Neural-network predictions for possibly hypothetical materials:

When W-terminated WC(0001) covered by Pb(001) is calculated with ML-r2SCAN+rVV10 (remark: this method failed a lab check), the equilibrium contact angle is 0 °.
We ran ML-r2SCAN+rVV10 on KCl(001) covered by Pt(111) (remark: this method failed a lab check) and found that its equilibrium contact angle is 139 °.
When NaTaO₃(001) covered by La(001) is calculated with ML-r2SCAN+rVV10 (remark: this method failed a lab check), the equilibrium contact angle is 13 °.
We ran ML-r2SCAN+rVV10 on MoC(101̄1) covered by Ru(0001) (remark: this method failed a lab check) and found that its equilibrium contact angle is 65 °.
We ran ML-r2SCAN+rVV10 on NaCl(001) covered by Tl(0001) (remark: this method failed a lab check) and found that its equilibrium contact angle is 117 °.
When TiN(001) on Sr-ended SrMoO3(001) (cubic perovskite structure) is calculated with ML-r2SCAN+rVV10 (remark: this method failed a lab check), the equilibrium contact angle is 118 °.
When Bi₂O₃(1̄01) covered by Sb(0001) is calculated with ML-r2SCAN+rVV10 (remark: this method failed a lab check), the equilibrium contact angle is 88 °.
We ran ML-r2SCAN+rVV10 on Cr(110) on Li2CO3(001) (zabuyelite structure) (remark: this method failed a lab check) and found that its equilibrium contact angle is 147 °.
When TiN(001) on LaAlO3(10−10) (rhombohedral perovskite structure) is calculated with ML-r2SCAN+rVV10 (remark: this method failed a lab check), the equilibrium contact angle is 118 °.
We ran ML-r2SCAN+rVV10 on Li₂CO₃(001) covered by Ni(001) (remark: this method failed a lab check) and found that its equilibrium contact angle is 145 °.
We ran ML-r2SCAN+rVV10 on OsO₂(110) covered by Ta(110) (remark: this method failed a lab check) and found that its equilibrium contact angle is 48 °.
We ran ML-r2SCAN+rVV10 on TiB(210) covered by Y(0001) (remark: this method failed a lab check) and found that its equilibrium contact angle is 0 °.
We ran ML-r2SCAN+rVV10 on Ta-terminated Ta₂AlC(0001) covered by Ir(111) (remark: this method failed a lab check) and found that its equilibrium contact angle is 1 °.
When corundum-structured Ga₂O₃(011̄2) covered by Cu₃Au(111) is calculated with ML-r2SCAN+rVV10 (remark: this method failed a lab check), the equilibrium contact angle is 100 °.
When MoO₂(1̄01) covered by Cd(0001) is calculated with ML-r2SCAN+rVV10 (remark: this method failed a lab check), the equilibrium contact angle is 67 °.
We ran ML-r2SCAN+rVV10 on BaSO₄(001) covered by Al₃Sc(111) (remark: this method failed a lab check) and found that its equilibrium contact angle is 132 °.
We ran ML-r2SCAN+rVV10 on MoN(0001) covered by Be(0001) (remark: this method failed a lab check) and found that its equilibrium contact angle is 52 °.
When ScPO₄(100) covered by Sr(111) is calculated with ML-r2SCAN+rVV10 (remark: this method failed a lab check), the equilibrium contact angle is 19 °.
When Zr(0001) on LaAlO3(11−20) (rhombohedral perovskite structure) is calculated with ML-r2SCAN+rVV10 (remark: this method failed a lab check), the equilibrium contact angle is 82 °.
When Bi(0001) on ZrO2(100) (polar orthorhombic hafnia structure) is calculated with ML-r2SCAN+rVV10 (remark: this method failed a lab check), the equilibrium contact angle is 77 °.
We ran ML-r2SCAN+rVV10 on Rh(111) on TiB(210) (FeB structure) (remark: this method failed a lab check) and found that its equilibrium contact angle is 16 °.
We ran ML-r2SCAN+rVV10 on CoSi(110) covered by Ag(111) (remark: this method failed a lab check) and found that its equilibrium contact angle is 41 °.
When Sb(0001) on ZrO2(001) (tetragonal zirconia structure) is calculated with ML-r2SCAN+rVV10 (remark: this method failed a lab check), the equilibrium contact angle is 80 °.
When SrF₂(110) covered by Cu(001) is calculated with ML-r2SCAN+rVV10 (remark: this method failed a lab check), the equilibrium contact angle is 139 °.